| Compound | Symmetry | System | Functional | Result |
|---|---|---|---|---|
| monoclinic Pt₂BaAs₂ | No. 11 | (100) facet | ML-r2SCAN | vacuum work function 3.80 eV |
| triclinic C₁₆H₁₄INS | No. 2 | (001) facet, from the bulk band edges | ML-HSE06 | ionization potential (IP) 5.50 eV |